Estimated by a model fitted to DFT

NbRu(101)/NiSb2(101) interface by ML-r2SCAN+rVV10 => work of separation 2.84 J/m²
SnNb2O6(100)/CoAl2O4(111) interface by ML-r2SCAN+rVV10 => work of separation 0.81 J/m²
Al(001) coating on Ti-terminated Ti5Si3(0001) by ML-r2SCAN+rVV10 (remark: this method has passed no lab check, and failed one on pairs that react) => work of separation 3.05 J/m²
Co(0001) coating on 4H-structured SiC(10−10) by ML-r2SCAN+rVV10 (remark: this method failed its lab check) => work of separation 3.33 J/m²
Hf3AlN(001)/V2AlC(10-10) interface by ML-r2SCAN+rVV10 => work of separation 2.61 J/m²
Pt(001) on YB-ended YB2(11−21) (aluminium diboride structure) by ML-r2SCAN+rVV10 (remark: this method has passed no lab check, and failed one on pairs that react) => work of separation 4.65 J/m²
BiGaO3(001)/NaAlF4(010) interface by ML-r2SCAN+rVV10 => work of separation 0.44 J/m²
Mo3Te4(01-12)/Mo(100) interface by ML-r2SCAN+rVV10 => work of separation 2.3 J/m²
c-BN(110)/MgTi2O5(001) interface by ML-r2SCAN+rVV10 => work of separation 1.92 J/m²
Co2Si(100)/YNi2(100) interface by ML-r2SCAN+rVV10 => work of separation 3.88 J/m²
PdGe(011)/Nb3Au(100) interface by ML-r2SCAN+rVV10 => work of separation 3.18 J/m²
CuCl(110)/BAs(110) interface by ML-r2SCAN+rVV10 => work of separation 0.73 J/m²